Estimates, from a fitted model

ML-estimated elastic constant C13 [GPa]:
Co2HfAs2C 100
ErO10PbSb3 75
CaBPF10 13
Ca4Mg3TeMo6O21 45
Ca7Cl2F12 47
Ba5Cl3PO18 29
Ta0.73Fe0.27 130
NaLaO2 40
Ti0.2Zr0.8B1.97 110
Ti3N4 (titanium(IV) nitride) 150
Ba(HS)2 (P-3m1) 13
Y0.96La0.04Si1.67 56